scandium gold oxide ScAu2O4 in C2/c, #15, neutral Sc-site vacancy, in the scandium-rich limit | ML-DFT-r2SCAN | defect formation energy 11.12 eV
CeCu4Al8 in I4/mmm, neutral Ce vacancy, Ce-rich | ML-DFT-r2SCAN | defect formation energy 2.92 eV
barium nickel molybdenum oxide Ba2NiMoO6 in Fm-3m, #225, neutral O-site vacancy, in the oxygen-rich limit | ML-r2SCAN+U | defect formation energy 4.78 eV
barium rhodium boride BaRhB4 in Pbam, #55, neutral Rh-site vacancy, in the rhodium-rich limit | ML-DFT-r2SCAN | defect formation energy 2.54 eV
CsKLu2W4O16 in C2/c, #15, neutral K-site vacancy, in the potassium-rich limit | ML-DFT-r2SCAN | defect formation energy 5.79 eV
PdS2 in C2/c, neutral S vacancy, S-rich | ML-DFT-r2SCAN | defect formation energy 1.96 eV
Ca2Zr3O8 in C2/m, neutral O vacancy, O-rich | ML-DFT-r2SCAN | defect formation energy 6.87 eV
LiAlSi3O8 in P-1, #2, neutral Al-site vacancy, in the aluminum-rich limit | ML-DFT-r2SCAN | defect formation energy 13.70 eV